ML estimates for real and hypothetical materials (not calculations):

We ran ML-r2SCAN meta-GGA on C5H3CdN5O2 (P-4, tetragonal) and found that its B_0 is 16.1 GPa.

When ZnS1−xTex (x = 0.3125)/InxGa1−xAs (x = 0.875), coherently strained to (001)-oriented AlAs0.6Sb0.4 is calculated with ML-HSE06 + SOC (remark: this method failed a lab check), the conduction-band edge of In0.875Ga0.125As above that of ZnS0.6875Te0.3125 is -0.83 eV.

When the (10-14) surface of Zr9C (P-3m1) is calculated with ML-r2SCAN meta-GGA, the E_vac − E_F is 3.56 eV.

We ran an ML model of the study of adsorption in HSE06 (starting from r2SCAN's structures) on WZrSe2S2(11-28) (P-6m2, hexagonal) and found that its HSE06 adsorption energy of CO is -1.25 eV.